Crystal; Symmetry; Method; net magnetic moment μ [μ_B/atom]
orthorhombic Hf2Sc3Ti4Al3Pd6; Pmmm, #47; ML-r²SCAN; 0.001